According to ML-r2SCAN, MgTeO3 [Pnma] has a high-frequency dielectric constant ε∞ of 4.17.
At the ML-HSE06 level, Na2CaOsN4 [I-42m] shows a high-frequency dielectric constant ε∞ of 4.66.
According to ML-HSE06, H17C11O2 [P-1] has a high-frequency dielectric constant ε∞ of 2.59.
According to ML-HSE06, Sr4B6O13 [C2/m] has a high-frequency dielectric constant ε∞ of 2.58.